Rough figures, taken from calculations and perturbed at random

S on O's site next to interstitial N in monoclinic HfO2 (P21/c) was studied in approximate HSE06 (remark: S_O–N_i(+6) may not be converged; S_O–N_i can rearrange into a lower defect; N_i can rearrange into a lower defect; a level of S_O–N_i may be missing), where its binding energy (positive if they attract) (S_O(+4) + N_i(+2) → S_O–N_i(+6)) equals -0.92 eV.
Within approximate r2SCAN, Ti-site Nb with an adjacent Ti vacancy in hcp Ti is found to have a migration barrier (within the (0 0 1) plane) of 0.6 eV.
A complex of Be substituting for Ga and Si at an As site in zinc-blende GaAs (F-43m) was studied in approximate HSE06, where its E(-1/-2) − E_VBM equals 0.66 eV.
Within approximate HSE06, a complex of an extra O atom between lattice sites and an empty Ge lattice site at nearest-neighbour separation in zinc-blende SiGe (F-43m) (an ordered alloy) (remark: the host may rearrange around v_Ge–O_i(-1); v_Ge–O_i can rearrange into a lower defect; v_Ge(-1) can rearrange into a lower defect) is found to have a binding energy (positive if they attract) (v_Ge(-1) + O_i(0) → v_Ge–O_i(-1)) of 2.74 eV.